In(101) in contact with Ti₂N(111)
functional: ML-r2SCAN+rVV10
remark: this method failed a lab check
ideal work of separation: 1.8 J/m²

AgMg(110) on ZrO2-ended BaZrO3(001) (cubic perovskite structure)
functional: ML-r2SCAN+rVV10
remark: this method failed a lab check
ideal work of separation: 1.0 J/m²

Sr(001) on Na2O(111) (antifluorite structure)
functional: ML-r2SCAN+rVV10
remark: this method failed a lab check
ideal work of separation: 0.4 J/m²

Fe(110) in contact with MoB₂(101̄4)
functional: ML-r2SCAN+rVV10
remark: this method failed a lab check
ideal work of separation: 4.2 J/m²

In(101) in contact with AlF₃(101̄0)
functional: ML-r2SCAN+rVV10
remark: this method failed a lab check
ideal work of separation: 0.2 J/m²

Ni(111) in contact with Ti-terminated Ti₅Si₃(0001)
functional: ML-r2SCAN+rVV10
remark: this method failed a lab check
ideal work of separation: 4.2 J/m²

Cr(110) in contact with Mo-terminated Mo₃Si(110)
functional: ML-r2SCAN+rVV10
remark: this method failed a lab check
ideal work of separation: 4.3 J/m²

Cu(111) in contact with SrHfO₃(001)
functional: ML-r2SCAN+rVV10
remark: this method failed a lab check
ideal work of separation: 1.2 J/m²

Na(110) on AlF3(11−20) (rhombohedral trifluoride structure)
functional: ML-r2SCAN+rVV10
remark: this method failed a lab check
ideal work of separation: 0.5 J/m²

V(110) in contact with ThO₂(110)
functional: ML-r2SCAN+rVV10
remark: this method failed a lab check
ideal work of separation: 1.8 J/m²

Nb(110) in contact with Zr-terminated ZrB₂(0001)
functional: ML-r2SCAN+rVV10
remark: this method failed a lab check
ideal work of separation: 4.3 J/m²

Be(0001) in contact with ScB₂(101̄1)
functional: ML-r2SCAN+rVV10
remark: this method failed a lab check
ideal work of separation: 2.9 J/m²

CoAl(110) on Ti5Si3(10−10) (Mn5Si3 structure)
functional: ML-r2SCAN+rVV10
remark: this method failed a lab check
ideal work of separation: 3.8 J/m²

CuAu(101) in contact with N-terminated ε-TaN-structured TaN(112̄1)
functional: ML-r2SCAN+rVV10
remark: this method failed a lab check
ideal work of separation: 2.2 J/m²

Au(111) on N-ended Ti3AlN(001) (antiperovskite structure)
functional: ML-r2SCAN+rVV10
remark: this method failed a lab check
ideal work of separation: 2.6 J/m²

Mo(110) in contact with WO₃(1̄01)
functional: ML-r2SCAN+rVV10
remark: this method failed a lab check
ideal work of separation: 1.7 J/m²